crystal & symmetry & case & theory & remark & result \\
\hline
Al(111) on Ta2C(0001) (anti-CdI2 structure) & - & - & ML-r2SCAN+rVV10 & this method failed a lab check & interfacial cleavage energy 4.1 J/m2 \\
In₉As₃₂Te₅₉ glass (at.%) & - & - & ML-r2SCAN+rVV10 & a learned potential made the glass & elastic modulus 21 GPa \\
cubic ZnAl₂O₄ (110) on rhombohedral AgScO₂ (011̄2) & - & - & ML-r2SCAN+rVV10 & this method failed a lab check & work of separation (WoS) 1.5 J/m2 \\
rhombohedral LaAlO₃ (112̄0) on cubic PbS (100), fit 2 & - & - & ML-r2SCAN+rVV10 & this method failed a lab check & work of separation (WoS) 0.6 J/m2 \\
amorphous N42Cu40Ta18 & - & - & ML-DFT-r2SCAN & a learned potential made the glass & gravimetric density 8.3 g/cm^3 \\
InGeSiP & No. 26 & - & ML-r2SCAN+rVV10 & - & static dielectric constant ε0 13 \\
amorphous SiO2/HfO2 with an oxide layer of 75% Nb and 25% Ge & - & - & ML-DFT-r2SCAN & a learned potential made the glass; this method failed a lab check; the HfO2 is largely crystalline & threshold voltage shift ΔVth -0.19 V \\
Rb2Ag4S3 & C2/m & interstitial H, in the growth that favours it most & ML-r2SCAN with HSE06 band edges & further charges may be stable & formation energy (EF = Eg/2) 1.2 eV \\
Fm-3m NdSe(100) on R3c BiAlO3(11-20) & - & - & ML-r2SCAN+rVV10 with HSE06 band edges & this method failed a lab check; 4f levels left out & electron barrier height 0.4 eV \\
Pt3Sn(111) on BaF2(111) (fluorite structure) & - & - & ML-r2SCAN+rVV10 with HSE06 band edges & - & electron barrier height 4.0 eV \\
Li8SiO6 & P63cm & (21-31) surface & ML-r2SCAN+rVV10 & - & ionization potential (IP) 4.4 eV \\
K4Cr3P12Ru9 & R3 & - & ML-r2SCAN+rVV10 & - & estimated VBM–CBM gap 0.0 eV \\
Rh₇Ga₂Al₁₄ZrO₄₀ & No. 1 & - & ML-DFT-r2SCAN & - & r2SCAN high-frequency relative permittivity 7.2 \\
Ga₀.₅Al₀.₅As/In₀.₆₂₅Al₀.₃₁₂₅Ga₀.₀₆₂₅P on a (001) GaAs₀.₇₅Sb₀.₂₅ substrate & - & - & ML-HSE06+SOC & this method failed a lab check & barrier height for electrons going from Al₀.₅Ga₀.₅As to In₀.₆₂₅Al₀.₃₁₂₅Ga₀.₀₆₂₅P -0.1 eV \\
amorphous Ge81Ga10In9 oxide & - & - & ML-r2SCAN+rVV10 & a learned potential made the glass & gravimetric density 4.1 g/cm^3 \\
V₄Hf₃Ge₉O₂₄ & No. 36 & - & ML-r2SCAN, with HSE06's ε∞ & - & static dielectric constant ε0 13 \\
Bi4W3O15 & Ima2 & - & ML-DFT-HSE06 & - & estimated VBM–CBM gap 3.6 eV \\
amorphous Si49Y30Al21 oxynitride with 30% N & - & - & ML-r2SCAN+rVV10 & a learned potential made the glass & gravimetric density 3.7 g/cm^3 \\
SnRh₄As₃ & No. 44 & - & ML-r2SCAN, quasi-harmonic to first order & - & average linear CTE at 300 K (r2SCAN) 10 10⁻⁶/K \\
GaAl5O9 & C2/m & - & ML-DFT-r2SCAN & - & formation energy per atom -3.1 eV per atom \\
Sm2PdCu3 & Fmmm & - & ML-DFT-r2SCAN & - & intrinsic resistivity at 300 K 26 μΩ·cm \\
Sc4Co6Cu2IrRu & P4mm & - & ML-DFT-HSE06 & - & estimated VBM–CBM gap 0.0 eV \\
GaP₀.₃₇₅Sb₀.₆₂₅/In₀.₁₂₅Al₀.₁₂₅Ga₀.₇₅As₀.₈₁₂₅Sb₀.₁₈₇₅ on a (001) In₀.₈₁₂₅Ga₀.₁₈₇₅P substrate & - & - & ML-HSE06+SOC & this method failed a lab check & barrier height for holes going from GaSb₀.₆₂₅P₀.₃₇₅ to In₀.₁₂₅Al₀.₁₂₅Ga₀.₇₅As₀.₈₁₂₅Sb₀.₁₈₇₅ 0.3 eV \\
Zn2AsAu4 & P4/mmm & - & ML-r2SCAN, quasi-harmonic to first order & - & average linear CTE at 300 K (r2SCAN) 20 10⁻⁶/K \\
AlAs/Al0.4375Ga0.5625As on In0.375Al0.625As(001) & - & - & ML-HSE06+SOC & this method failed a lab check & barrier height for holes going from AlAs to Al₀.₄₃₇₅Ga₀.₅₆₂₅As -0.3 eV \\
Si₀.₅₃La₀.₄₇O₁.₀₉₄N₀.₄₄₇ glass & - & - & an ML model of a learned potential & - & specific mass 4.7 g/cm^3 \\
RbCdCrF6 & P312 & - & ML-r2SCAN+U & - & me* 1.1 mₑ \\
InP₀.₈₇₅As₀.₁₂₅/In₀.₂₅Al₀.₇₅As₀.₄₃₇₅Sb₀.₅₆₂₅ on a (001) GaSb substrate & - & - & ML-HSE06+SOC & this method failed a lab check & barrier height for holes going from InAs₀.₁₂₅P₀.₈₇₅ to In₀.₂₅Al₀.₇₅As₀.₄₃₇₅Sb₀.₅₆₂₅ -0.3 eV \\
hexagonal Na₃Sb (101̄0) on monoclinic La₂SiO₅ (100) & - & - & ML-r2SCAN+rVV10 & this method failed a lab check & work of separation (WoS) 0.8 J/m2 \\
W₅₈Fe₂₃P₁₄N₅ glass (at.%) & - & - & ML-DFT-r2SCAN & a learned potential made the glass; the modulus is about 15% above a fully relaxed glass's & elastic modulus 200 GPa \\
β-Al0.5In0.25Ga1.25O3/β-Al0.75Ga1.25O3 on β-Al0.75Ga1.25O3(−201) & - & - & an ML model of a dielectric-dependent hybrid+SOC & this method failed a lab check & barrier height for electrons going from β-Al₀.₅In₀.₂₅Ga₁.₂₅O₃ to β-Al₀.₇₅Ga₁.₂₅O₃ 0.4 eV \\
AgLiBr₂ & No. 156 & - & ML-DD-r2SCANH with spin-orbit coupling & - & estimated VBM–CBM gap 4.7 eV \\